Within ML-HSE06, the indium ruthenium chloride In₃RuCl₆ in Cmc2₁ is found to have a predicted energy gap of 0.85 eV.
LiMnAgBN₄O₁₄ in Cm was studied in ML-r2SCAN+U, where its modulus of rigidity equals 9.5 GPa.
Within ML-HSE06, the (0001) facet of potassium sodium neptunium oxide K₃NaNp₂O₉ in P3̄m1 (from the bulk band edges) is found to have an E_vac − E_VBM of 5.54 eV.
K6PbSe4 in P63mc was studied in ML-r2SCAN+rVV10, where its mean κ_lat at room temperature with no phonon–isotope scattering (r2SCAN phonon BTE) equals 0.57 W m-1 K-1.
the LiTaO₃(101̄0)/Ce(001) interface was studied in ML-r2SCAN+rVV10 (remark: this method failed a lab check), where its ideal work of separation equals 1.79 J/m^2.
Within ML-r2SCAN, one fluorine and one sulfur atom with their lattice sites swapped in yttrium sulfide fluoride in P4/nmm (charge: 0) is found to have a formation energy of a close antisite pair of 2.22 eV.
Within ML-r2SCAN+U, MgBeCr2Ga2O8 in R-3m (at 300 K) is found to have a κ_L (isotopically pure) of 35 W m-1 K-1.
InAs0.4375P0.5625/In0.375Al0.625As on GaAs(001) was studied in ML-HSE06 + spin-orbit coupling (remark: this method failed a lab check), where its valence band step from In₀.₃₇₅Al₀.₆₂₅As to InAs₀.₄₃₇₅P₀.₅₆₂₅ equals 0.19 eV.